Lab notebook, p. 12: Cu2U2MoO10, ML-estimated volume per atom = 13.60 Å^3